P6322 Ni3N(10-11) on Pm-3m LuMg(110), fit 2 by ML-r²SCAN+rVV10 → shortest interatomic distance across the interface 2.33 Å
orthorhombic V₂B₃(010)/tetragonal ZnAl₂Te₄(100) interface by ML-r²SCAN+rVV10 → shortest interatomic distance across the interface 2.41 Å
cubic NiAl(110)/cubic Ca₃SnO(110) interface by ML-r²SCAN+rVV10 → shortest interatomic distance across the interface 2.70 Å
rhombohedral In₆WO₁₂(0001)/cubic BAs(110) interface by ML-r²SCAN+rVV10 → shortest interatomic distance across the interface 1.39 Å
Cmcm HfSi2(010) on P21/m MoTe2(001) by ML-r²SCAN+rVV10 → shortest interatomic distance across the interface 2.79 Å
monoclinic PaOBr₃(001)/hexagonal NiAs(101̄1) interface, lattice match 3 by ML-r²SCAN+rVV10 → shortest interatomic distance across the interface 2.36 Å
tetragonal Zr₉S₂(110)/cubic Ge(100) interface by ML-r²SCAN+rVV10 → shortest interatomic distance across the interface 2.63 Å
R-3m PtCoO2(01-12) on I-42d CdGeAs2(101), fit 2 by ML-r²SCAN+rVV10 → shortest interatomic distance across the interface 2.15 Å